About these data: all values are estimated by a machine-learned model of the named method and are neither calculated nor measured. Some random noise has been added.

The estimated HSE06 number for the pairing energy (isolated neutral defects minus neutral pair, positive if bound) of the nearest-neighbour pair of one Se atom in place of a host O atom and Cu at an interstitial site in quartz-type GeO2 is about -0.13 eV.
The defect binding energy (pair and separate parts all uncharged, positive means bound) obtained with estimated HSE06 for a complex of one Ti atom in place of a host W atom and substitutional Ba on the W site at nearest-neighbour separation in bulk 2H-WSe2 is 0.7 eV.
Using estimated HSE06, we find that the binding energy (neutral pair relative to its separate neutral parts, positive if bound) for Au at an interstitial site paired with an interstitial B atom at nearest-neighbour distance in rutile GeO2 is about 1.3 eV.
Going by estimated HSE06, the defect-pair binding energy for the Mn_i defect adjacent to Cl at an interstitial site in SrTiO3 (remark: all defects neutral) should be about 3.2 eV.
According to estimated HSE06, the neutral-state binding energy for the Mg_Be substitutional defect with interstitial Cr as its nearest neighbour in BeO (P63mc) equals 1.22 eV.
Note that the estimated HSE06 pairing energy (isolated neutral defects minus neutral pair, positive if bound) for one S atom in place of a host O atom as a nearest neighbour of vanadium on the Ti sublattice in TiO2 (P42/mnm) is 0.2 eV.
Within the estimated HSE06 approximation, the defect-pair binding energy (all species neutral, positive for attraction) for a complex of a single Fe interstitial and Nb substituting for Al at nearest-neighbour separation in LaAlO3 (R-3c) takes the value about 1.13 eV.
For the V_N defect in the first coordination shell of a single Co atom replacing Al in AlN, the neutral-pair binding energy (positive when the pair is more stable than its separate neutral parts) expected from estimated HSE06 is 1.58 eV.
Checked the estimated HSE06 pair stabilization energy (energy saved by combining two neutral defects into a neutral complex) for an interstitial O atom with substitutional S on the O site as its nearest neighbour in α-Al2O3 and got about 0.1 eV.
In estimated HSE06, the pair stabilization energy (energy saved by combining two neutral defects into a neutral complex) associated with the nearest-neighbour configuration of a single H atom replacing O and Bi on the O sublattice in wurtzite BeO is about -0.5 eV.
With estimated HSE06, the pair stabilization energy (energy saved by combining two neutral defects into a neutral complex) for an extra Mn atom between lattice sites and the Cd_Sr substitutional defect side by side in tetragonal SrTiO3 is 2.2 eV.
What does estimated HSE06 give for the association energy (energy released on pairing, with all species neutral) of a complex of substitutional Zr on the Mo site and Cd substituting for Mo at nearest-neighbour separation in monolayer MoSe2? 1.0 eV.
Going by estimated HSE06, the neutral complex binding energy for a complex of interstitial Al and C substituting for N at nearest-neighbour separation in β-Si3N4 should be about 4.6 eV.
If you need the neutral binding energy (referenced to the two isolated neutral defects, positive if pairing is favoured) for a vacancy left by a missing O atom with the Sn-on-Sr substitution as its nearest neighbour in tetragonal SrTiO3, estimated HSE06 gives about 0.86 eV.
For a system consisting of an interstitial C atom in the first coordination shell of an extra H atom between lattice sites in monoclinic ZrO2, the estimated HSE06 complex binding energy (sum of the two neutral formation energies minus that of the neutral pair) is 3.2 eV.
We report the estimated HSE06 pair binding strength (energy by which the neutral pair lies below its separate neutral constituents) for BeO with the Te_O substitutional defect sitting right next to the Be vacancy as 6.7 eV.
System: Li on the La sublattice paired with one Ga atom in place of a host Al atom at nearest-neighbour distance in rhombohedral LaAlO3; functional: estimated HSE06; neutral-state binding energy: 0.5 eV.
Property: neutral complex binding energy; system: the 1NN complex of a single Zn atom replacing Si with one Ta atom in place of a host Si atom in hafnon, HfSiO4; estimated HSE06 value: 5.1 eV.
